Q: What does ML-r2SCAN meta-GGA give for the (001) surface of TaGaTe (P4/nmm)?
A: The WF is 4.5 eV.

Q: What does ML-r2SCAN+rVV10 give for Cs₂TeBr₆ (111) [Fm-3m] on a CaF₂ (111) [Fm-3m] substrate (remark: this method failed a lab check)?
A: The W_sep is 0.2 J/m2.

Task: estimate the ML-r2SCAN meta-GGA result for Zr3Pt on amorphous SiO2 (remark: a learned potential made the glass; this method failed a lab check).
Answer: WF_eff 3.6 eV

Q: What does ML-r2SCAN meta-GGA give for orthorhombic BaRa₇Zr₄Sn₄O₂₄ (F222, #22)?
A: The static relative permittivity is 31.

Task: estimate the ML-r2SCAN meta-GGA result for monoclinic CsScSiS₄ (P2₁/m, #11).
Answer: electronic part of the relative permittivity at the r²SCAN level 4.6

Q: What does ML-r2SCAN+rVV10 with HSE06 band edges give for HfS₂ monolayer on a Bi (01-12) electrode (remark: this method failed a lab check)?
A: The Schottky barrier to the conduction band is 0.3 eV.

Task: estimate the ML-DD-RSH-CAM result for the point defect V_Mg in triclinic MgZn₃Ga₂Sb₂N₈ (P1, #1) (remark: further charges may be stable).
Answer: (+/0) donor level above the valence band 1.3 eV

Q: What does an ML model of a dielectric-dependent hybrid+SOC give for the β-AlIn₀.₂₅Ga₀.₇₅O₃/β-Al₀.₂₅In₀.₂₅Ga₁.₅O₃ interface on a (010) β-Al₀.₂₅In₀.₅Ga₁.₂₅O₃ substrate (remark: this method failed a lab check)?
A: The valence band offset ΔE_v (positive if lower in β-Al₀.₂₅In₀.₂₅Ga₁.₅O₃) is -0.1 eV.

Q: What does ML-r2SCAN0 give for orthorhombic ZnGa₂Si₂O₈ (Pbcm, #57)?
A: The estimated energy gap is 6.7 eV.

Q: What does ML-r2SCAN meta-GGA give for trigonal LaYMgO₄ (P-3m1, #164)?
A: The high-frequency dielectric constant is 3.9.

Task: estimate the ML-r2SCAN+rVV10 result for SrPaSe3O11 (P42/n).
Answer: estimated energy gap 1.3 eV

Task: estimate the ML-r2SCAN meta-GGA result for a (111)-oriented surface of triclinic HfZn₃Cu₃SiAu₂ (P1, #1).
Answer: WF 4.5 eV